Surrogate-model predictions

formula & method & work of separation [J/m2] \\
\hline
hexagonal TaB$_2$(10-11)/cubic DyH$_2$(110) junction & estimated r2SCAN+rVV10 & 1.92 \\